Surrogate-model predictions for possibly hypothetical materials:

At the ML-r²SCAN with HSE06 band edges level, W on Ta's site in Sr4RhTaO8 (Cmmm) (remark: further charges may be stable) shows a transition level above valence band (0/-1) of 3.06 eV.